Machine-learning estimates, not calculations

surrogate HSE06 run on sinoite (Si2N2O), nearest-neighbour configuration of S substituting for O and P occupying one O site finished: binding energy (positive if they attract) (Fermi level at the conduction band's bottom) = -0.36 eV